Surrogate-model predictions

1. bixbyite Y2O3, diffusion of O-site Te via O vacancies, 2+ charge state: ML-estimated r2SCAN meta-GGA migration barrier 2.4 eV
2. low quartz (SiO2), Hf_Si–C_i pair: ML-HSE06 hybrid DFT binding energy E_b (> 0 is attractive) for Hf_Si× + C_i•• ⇌ (Hf_Si–C_i)•• 0.63 eV
3. zinc-blende ZnSe, diffusion of Zn-site Y via Zn vacancies, 1- charge state: ML-r2SCAN meta-GGA migration barrier 1.6 eV
4. beta-Ga2O3 (C2/m), C on Ga's site next to Ge on Ga's site: ML-HSE06 hybrid DFT (remark: shallow levels aren't counted) (2+/3+) triple donor level above the valence band 0.09 eV